Learned estimates of DFT results for possibly hypothetical materials.

Au2NiSr8 (space group No. 12)
functional: ML-r2SCAN meta-GGA
imaginary part of the interband dielectric function at 2 eV: 8.1

BaNi2Sb2 (space group P42/n)
functional: ML-r2SCAN meta-GGA
imaginary part of the interband dielectric function at 2 eV: 8.7

Co3Zr3Mg2 (space group No. 193)
functional: ML-r2SCAN meta-GGA
imaginary part of the interband dielectric function at 2 eV: 26.1

PtY5 (space group No. 12)
functional: ML-r2SCAN meta-GGA
imaginary part of the interband dielectric function at 2 eV: 16.0

Bi2Au3Sb (space group No. 63)
functional: ML-r2SCAN meta-GGA
imaginary part of the interband dielectric function at 2 eV: 15.7

InPtSr2 (space group No. 38)
functional: ML-r2SCAN meta-GGA
imaginary part of the interband dielectric function at 2 eV: 9.3

Nb8V7Co8Cu8Ni (space group P63mc)
functional: ML-r2SCAN meta-GGA
imaginary part of the interband dielectric function at 2 eV: 31.4

Mg8Si2Ge (space group No. 12)
functional: ML-r2SCAN meta-GGA
imaginary part of the interband dielectric function at 2 eV: 32.1